# Neural-network predictions for possibly hypothetical materials

* TiFe3O8 [Cc]: ML-HSE ε_∞ 7.52
* orthorhombic CaHgTe2O6 [I222]: ML-HSE ε_∞ 3.74
* monoclinic CsY3Ti2VH4I6 [C2/c]: ML-HSE ε_∞ 5.68
* tetragonal Bi2CuO4 (bismuth copper oxide) [I4cm]: ML-r²SCAN ε_∞ 5.94
* cubic Rb2HfTeO6 [Fm-3m]: ML-r²SCAN electronic part of the relative permittivity at the r²SCAN level 4.02
* trigonal Y2In4S9 (yttrium indium sulfide) [P-3c1]: ML-HSE ε_∞ 6.79
* tetragonal Na2LuTlF8 (sodium lutetium thallium fluoride) [I4_1/a]: ML-HSE ε_∞ 2.31
* monoclinic CoGaSnO4 (cobalt gallium tin oxide) [C2/m]: ML-r2SCAN+U and HSE06 ε_∞ 4.36
* hexagonal Bi3Cu2Sb3O14 [P-62m]: ML-HSE06, on the structure from r2SCAN+U ε_∞ 4.79
* Pr3Si2S8Br [C2/c]: ML-HSE ε_∞ 5.42
* triclinic Ga4Sn3O12 (gallium tin oxide) [P1]: ML-r²SCAN ε_∞ 4.03
* tetragonal MgMn5O8 (magnesium manganese oxide) [I-4m2]: ML-r2SCAN+U and HSE06 ε_∞ 4.44
* monoclinic Ca2MgTi3O8 (calcium magnesium titanium oxide) [Cm]: ML-PBEsol+U ε_∞ 5.37
* SrAu2SiSe4 [C2221]: ML-r²SCAN ε_∞ 7.21
* Ca3Mg21Al4O30 [P1]: ML-r²SCAN electronic part of the relative permittivity at the r²SCAN level 3.05
* rhombohedral K2GeU3O12 [R-3m]: ML-r²SCAN electronic part of the relative permittivity at the r²SCAN level 3.91
* orthorhombic Si3As2Se3 [Cmc2_1]: ML-r2SCAN and r2SCAN+rVV10 ε_∞ 7.36
* rhombohedral ZnSiO3 [R-3]: ML-HSE ε_∞ 3.41
* monoclinic Na2WO4 (sodium tungsten oxide) [C2]: ML-r2SCANh ε_∞ 2.74
* orthorhombic K4Rh2O5 (potassium rhodium oxide) [Aem2]: ML-r²SCAN electronic part of the relative permittivity at the r²SCAN level 4.33
* orthorhombic NdLuFe2O6 (neodymium lutetium iron oxide) [Pmn2_1]: ML-r²SCAN electronic part of the relative permittivity at the r²SCAN level 5.83
* monoclinic Ba8Sc4Ta3NbO24 [P2_1]: ML-r²SCAN ε_∞ 4.58
* cubic Rb2GeBr6 [Fm-3m]: ML-HSE ε_∞ 3.42
* monoclinic C10H18O5 [C2]: ML-r²SCAN electronic part of the relative permittivity at the r²SCAN level 2.34